Rough figures, taken from calculations and perturbed at random

[approximate HSE06] hafnia [Pca2₁], Mg-Sc pair (Mg_Hf–Sc_Hf): charge-state transition level (-/3-) referenced to the VBM = 1.75 eV
[approximate HSE06] wurtzite AlN [P63mc], Be on Al's site next to Ti on Al's site: charge-state transition level (+/0) referenced to the VBM = 0.56 eV
[approximate HSE06] 4H-silicon carbide, Cl-vacancy pair (Cl_C–Vac_C) (remark: Cl_C–v_C(+1) has rearranged away from the named sites): charge-state transition level (2+/+) referenced to the VBM = 1.55 eV
[approximate HSE06] c-silicon, Ga-S pair (Ga_Si–S_Si): charge-state transition level (+/0) referenced to the VBM = 1.69 eV
[approximate HSE06] ordered Hf₀.₅Zr₀.₅O₂ [Pc], Al-La pair (Al_Zr–La_Zr), compositionally ordered alloy (remark: the host may rearrange around Al_Zr–La_Zr(0)): charge-state transition level (0/2-) referenced to the VBM = 2 eV